Values estimated by a neural network (not simulated directly):

* Sr0.5Pb0.5TiO3/KNb0.75Sb0.25O3 on LaGaO3(001): an ML model of a dielectric-dependent hybrid with spin–orbit coupling (remark: this method failed a lab check) hole barrier from the first layer into the second 1.43 eV